Neural-network predictions (not first-principles results).

Calculations on Mn₁₅Co₁₂Si₅Ni₈ (Pmc2₁, No. 26) with ML-r2SCAN yield a density ρ of 7.7 g/cc. Calculations on Al₇ZnCu₇TeS₁₄ (R-3, No. 148) with ML-r2SCAN yield a density ρ of 3.7 g/cc. Calculations on Mg₁₉I₇N₉Cl₃ (R-3c, No. 167) with ML-r2SCAN+rVV10 yield a density ρ of 3.9 g/cc. With ML-r2SCAN+U, we obtain for BaBiSiO4 (I4mm) a density ρ of 6.7 g/cc. With ML-r2SCAN, we obtain for Mg₆GaGe₂ (P-62m, No. 189) a density ρ of 3.4 g/cc. Calculations on ScPd₅S (P4/mmm, No. 123) with ML-r2SCAN yield a density ρ of 9 g/cc. With ML-r2SCAN+rVV10, we obtain for HfTeO₅ (P2₁/c, No. 14) a density ρ of 7.7 g/cc. Calculations on Y₂O₂(SiN₂) (Fmmm, No. 69) with ML-r2SCAN yield a density ρ of 4.9 g/cc. Calculations on ScFe4BiO10 (P-3) with ML-r2SCAN+U+rVV10 yield a density ρ of 5.9 g/cc. With ML-r2SCAN, we obtain for Mg₂Zn₄Ge₃S₁₂ (P6₃, No. 173) a density ρ of 3.3 g/cc. With ML-r2SCAN+rVV10, we obtain for HfRh₆Zn₅ (Cmmm, No. 65) a density ρ of 11 g/cc. Calculations on Mg3Cu3Bi4As8 (Pnma) with ML-r2SCAN+rVV10 yield a density ρ of 6.9 g/cc. With ML-r2SCAN, we obtain for NiGa₃O₃ (Pm, No. 6) a density ρ of 6.2 g/cc. Calculations on B₃Cr₃Fe (P2₁/m, No. 11) with ML-r2SCAN yield a density ρ of 6.5 g/cc. With ML-r2SCAN, we obtain for BaAg3Sn (P4/nmm) a density ρ of 7.4 g/cc. With ML-r2SCAN, we obtain for Hf₅ZrN₆ (P-3m1, No. 164) a density ρ of 13 g/cc. Calculations on Mo₃CrAl (C2/m, No. 12) with ML-r2SCAN yield a density ρ of 8.2 g/cc. Calculations on Os₂GaGe₂ (P-4c2, No. 116) with ML-r2SCAN yield a density ρ of 13 g/cc. With ML-r2SCAN+rVV10, we obtain for AgCd2AlSe4 (I-42m) a density ρ of 5.3 g/cc. Calculations on Ta₅Fe₄ (I4/mmm, No. 139) with ML-r2SCAN+rVV10 yield a density ρ of 14 g/cc. With ML-r2SCAN, we obtain for La₆RhIrAu₂ (P2₁/c, No. 14) a density ρ of 8.2 g/cc. Calculations on CsNiCa₄ (I4/mcm, No. 140) with ML-r2SCAN yield a density ρ of 2.3 g/cc. Calculations on Rb₃Au₅Se₅ (Imm2, No. 44) with ML-r2SCAN+rVV10 yield a density ρ of 7.1 g/cc. With ML-r2SCAN+D4, we obtain for Li2V4O11 (C2) a density ρ of 3.2 g/cc.